According to ML-r2SCAN, Pt and Pd on each other's sites in PdPtZn2 (I4/mmm) (charge: 0) has a defect formation energy E_form of a closely spaced antisite pair of 0.41 eV.
At the ML-r2SCAN level, a single Rh ↔ Al site swap in AlRh2 (Pnma, #62) (charge: 0) shows a defect formation energy E_form of a closely spaced antisite pair of 1.71 eV.
At the ML-r2SCAN level, a single Fe ↔ Sn site swap in SnFe6Te8 (Fm-3m, #225) (charge: 0) shows a defect formation energy E_form of a closely spaced antisite pair of 0.61 eV.
According to ML-r2SCAN, a single Ti ↔ S site swap in Ti2Te3S3 (Pm, #6) (charge: 0) has a defect formation energy E_form of a closely spaced antisite pair of 3.27 eV.
According to ML-r2SCAN, a single In ↔ Mn site swap in In12Mn (Im-3, #204) (charge: 0) has a defect formation energy E_form of a closely spaced antisite pair of 1.02 eV.
According to ML-r2SCAN, a single As ↔ Si site swap in Si3As2Pb4O15 (Pa-3, #205) (charge: 0) has a defect formation energy E_form of a closely spaced antisite pair of 1.35 eV.
At the ML-r²SCAN+U level, a single Hf ↔ Sn site swap in HfSn2O4 (Pnma, #62) (charge: 0) shows a defect formation energy E_form of a closely spaced antisite pair of 2.61 eV.
According to ML-r2SCAN, Ni and Zn on each other's sites in SrPt2ZnNi (I-4m2) (charge: 0) has a defect formation energy E_form of a closely spaced antisite pair of 0.19 eV.
According to ML-r²SCAN+U, a single La ↔ W site swap in W6Sc2La6CaO25 (Pnnm, #58) (charge: 0) has a defect formation energy E_form of a closely spaced antisite pair of 4.22 eV.
According to ML-r2SCAN, a single F ↔ Te site swap in ErTeF (P4/nmm, #129) (charge: 0) has a defect formation energy E_form of a closely spaced antisite pair of 2.94 eV.
According to ML-r2SCAN, a single Sn ↔ K site swap in SnZnK2 (P63/mmc, #194) (charge: 0) has a defect formation energy E_form of a closely spaced antisite pair of 2.23 eV.
At the ML-r2SCAN level, a single Ba ↔ Lu site swap in Cu3Zn3Lu2Ba4O13 (P-1, #2) (charge: 0) shows a defect formation energy E_form of a closely spaced antisite pair of 2.15 eV.
According to ML-r2SCAN, a single N ↔ Pt site swap in N3Pt (P63/mmc, #194) (charge: 0) has a defect formation energy E_form of a closely spaced antisite pair of 3.12 eV.
According to ML-r2SCAN, a single Ge ↔ Cu site swap in Cu2Ge (P63/mmc, #194) (charge: 0) has a defect formation energy E_form of a closely spaced antisite pair of 0.93 eV.
At the ML-r2SCAN level, a single Zr ↔ N site swap in Mo3Zr21Hf28N11 (P31m, #157) (charge: 0) shows a defect formation energy E_form of a closely spaced antisite pair of 4.02 eV.
According to ML-r2SCAN, a single Ge ↔ Nb site swap in GeNb3Ca6 (P63/mcm, #193) (charge: 0) has a defect formation energy E_form of a closely spaced antisite pair of 1.09 eV.
At the ML-r²SCAN+U level, a single Cu ↔ Fe site swap in Fe2MgCu3O8 (R-3m, #166) (charge: 0) shows a defect formation energy E_form of a closely spaced antisite pair of 0.07 eV.
According to ML-r2SCAN, Ag and O on each other's sites in Ag2OF6 (P42/mnm) (charge: 0) has a defect formation energy E_form of a closely spaced antisite pair of 1.34 eV.
At the ML-r2SCAN level, a single Ca ↔ Ga site swap in Ga4Ca5 (C2/m, #12) (charge: 0) shows a defect formation energy E_form of a closely spaced antisite pair of 1.85 eV.
At the ML-r2SCAN level, a single Ir ↔ Ge site swap in IrSc2Ge (P4/mmm, #123) (charge: 0) shows a defect formation energy E_form of a closely spaced antisite pair of 0.55 eV.
According to ML-r2SCAN, a single Ge ↔ Ni site swap in Ni2Sc2Ge (C2/c, #15) (charge: 0) has a defect formation energy E_form of a closely spaced antisite pair of 1.24 eV.
At the ML-r2SCAN level, a single Pt ↔ Rh site swap in PtRhO4 (I41/amd, #141) (charge: 0) shows a defect formation energy E_form of a closely spaced antisite pair of 0.27 eV.
According to ML-r2SCAN, a single Si ↔ N site swap in ScSi6N9 (Cmcm, #63) (charge: 0) has a defect formation energy E_form of a closely spaced antisite pair of 8.17 eV.
At the ML-r2SCAN level, a single Mg ↔ Li site swap in MgLiAs (P4/nmm, #129) (charge: 0) shows a defect formation energy E_form of a closely spaced antisite pair of 0.85 eV.